Ta$_4$Rh(231) in I4/m, No. 87 by ML-DFT-r2SCAN -> work function 4.16 eV